Neural-network predictions for materials that may not exist (not calculations)

[ML-r²SCAN+U+rVV10] trigonal cerium nickel bromide CeNiBr₆ [P3̄1m]: spacing between the uppermost valence band and the next one of like spin = 0.02 eV
[ML-r²SCAN+U] orthorhombic strontium manganese oxide Sr₂Mn₂O₇ [Fdd2]: spacing between the uppermost valence band and the next one of like spin = 0.00 eV
[ML-r²SCAN+U] orthorhombic magnesium calcium nickel telluride Mg₁₄CaNiTe₁₆ [Pmmm]: spacing between the uppermost valence band and the next one of like spin = 0.06 eV
[ML-r²SCAN+rVV10] RbCrP2SeS6 [C2]: spacing between the uppermost valence band and the next one of like spin = 0.04 eV
[ML-r²SCAN+U] Ba2MnCl6 [P21/c]: spacing between the uppermost valence band and the next one of like spin = 0.00 eV
[ML-r²SCAN+U] trigonal radium manganese vanadium oxide Ra₃MnV₂O₉ [P3̄m1]: spacing between the uppermost valence band and the next one of like spin = 0.01 eV
[ML-r²SCAN+U] triclinic SrCo(PO₄)₂ [P1̄]: spacing between the uppermost valence band and the next one of like spin = 0.04 eV
[ML-r2SCAN] monoclinic calcium manganese selenide CaMn₅Se₆ [C2/m]: spacing between the uppermost valence band and the next one of like spin = 0.01 eV
[ML-r²SCAN+U] NaFe3Al6Hf6O21(BO3)3F [R3m]: spacing between the uppermost valence band and the next one of like spin = 0.01 eV
[ML-r²SCAN+U] monoclinic strontium niobium vanadium fluoride SrNbV₂F₁₁ [P2₁]: spacing between the uppermost valence band and the next one of like spin = 0.00 eV
[ML-r²SCAN+rVV10] C10H12Cl2UN4O2 [P-1]: spacing between the uppermost valence band and the next one of like spin = 0.03 eV
[ML-r²SCAN+rVV10] C8H4FeN2O4 [Pnma]: spacing between the uppermost valence band and the next one of like spin = 0.00 eV
[ML-r2SCAN] monoclinic lithium protactinium rhenium oxide LiPaReO₅ [C2/c]: spacing between the uppermost valence band and the next one of like spin = 0.09 eV
[ML-r2SCAN] tetragonal rubidium chromium oxide Rb₄CrO₅ [I4]: spacing between the uppermost valence band and the next one of like spin = 0.05 eV
[ML-r²SCAN+U] orthorhombic manganese tungsten iron oxide MnWFeO₆ [P2₁2₁2]: spacing between the uppermost valence band and the next one of like spin = 0.01 eV
[ML-r²SCAN+rVV10] triclinic potassium yttrium plutonium selenide K₂YPuSe₄ [P1̄]: spacing between the uppermost valence band and the next one of like spin = 0.12 eV